Approximate values: calculated results with some random noise added.

Within approximate r²SCAN with HSE06 band edges, the p-type barrier height for AlGaN₂(0001) contacted by TiOs (remark: this method failed its lab check) comes to 3.39 eV.
If approximate r²SCAN is used for B-site Be complexed with N-site C in hexagonal boron nitride, the resulting (2-/-) charge transition level above the VBM is 3.5 eV.
Estimated E_rel (P site, InP interior, main interface site = 0) for the Te-for-As or Te-for-P substitution at the heterointerface of In₀.₅Ga₀.₅As on (001)-oriented InP (areal density 1.43 × 10¹⁴ cm⁻²) (approximate HSE): 0.09 eV.
In the approximate HSE description of Ga-site Sc complexed with a H interstitial in hexagonal gallium mononitride, the binding energy of the complex (isolated defects minus complex) for neutral defects is 0.40 eV.
Next is O-site C complexed with O-site F in polar orthorhombic hafnium dioxide (No. 29), where approximate HSE puts the metastable (3-/2-) charge transition level below the CBM at 0.0 eV.
Note on Ge-site B complexed with Si-site Ga in zinc-blende SiGe (alloy in an ordered configuration): binding energy of the complex (isolated defects minus complex) for neutral defects with approximate HSE is about -0.2 eV.
What does approximate HSE give for the binding energy of the complex (isolated defects minus complex) for EF at midgap of As-site C complexed with Ga-site Zn in CuAu-type InGaAs₂ (alloy in an ordered configuration)? -0.52 eV.
For In-site Mg complexed with the In vacancy in zinc-blende indium monophosphide (No. 216) (remark: Mg_In–v_In(0) can rearrange into a lower defect; the host may rearrange around Mg_In–v_In(0); Mg_In–v_In can rearrange into a lower defect; v_In(0) can rearrange into a lower defect; the host may rearrange around v_In(0); v_In can rearrange into a lower defect), we find the approximate HSE binding energy of the complex (isolated defects minus complex) for neutral defects to be about 1.92 eV.
For Cu with F in solid solution (450 K), the ΔG_seg at grain boundaries expected from approximate r²SCAN is -0.94 eV.
Next is cubic HoTl(110) on top of defect chalcopyrite ZnAl₂Se₄(100) (remark: this method failed a lab check: a barrier's change between two metals on one substrate; 4f levels left out), where approximate r²SCAN+rVV10 with HSE06 band edges puts the n-type barrier height at 1.1 eV.
Estimated ΔE relative to the closest pair (lowest found, q = +2, d = 4.56 Å) for Zn-site Ga complexed with Zn-site In in zincite (zinc monoxide) (approximate r²SCAN): -0.27 eV.
The short answer is that the approximate r²SCAN ΔG_seg at grain boundaries for Ni with Bi in solid solution (550 K) is about -1.11 eV.
For Si-site C complexed with O-site F in α-quartz silicon(IV) oxide (No. 154) (remark: some electrons of C_Si(-2) may be the host's own; the host may rearrange around C_Si(-2)), we find the approximate HSE binding energy of the complex (isolated defects minus complex) for EF at the CBM to be 0.79 eV.
For reference, the approximate dielectric-dependent hybrid + SOC valence band offset (KTaO₃ relative to Ba₀.₅Sr₀.₅Hf₀.₅Sn₀.₅O₃) for the KTaO₃/Ba₀.₅Sr₀.₅Hf₀.₅Sn₀.₅O₃ interface on SrHfO₃(001) is about 0.45 eV.
Modelling interstitial Ca diffusion in hafnium zirconate (No. 7, ordered ferroelectric, charge state +2) (remark: r2SCAN's barrier changed by +0.34 eV from the smaller supercell to the larger, so it may not be converged in the cell's size) with approximate r²SCAN, one finds that the migration energy barrier along the [1 0 0] direction is 1.95 eV.
The entry for migration of the F_O–V_O pair in lanthanum aluminum oxide (No. 167, rhombohedral, charge state +1) (remark: At the highest saddle the closed shell isn't the lowest electronic state) records the approximate r²SCAN ΔEm for 3D migration as 3.12 eV.
Note that the approximate HSE binding energy of the complex (isolated defects minus complex) for neutral defects for Sn-site Sb complexed with a H interstitial in rutile tin(IV) oxide is -0.5 eV.
According to approximate r²SCAN, the unrelaxed Wad for crystalline HfNbN2 on amorphous HfO2 with 2 O/nm² between them (remark: a learned potential made the glass) equals about 4.3 J m⁻².
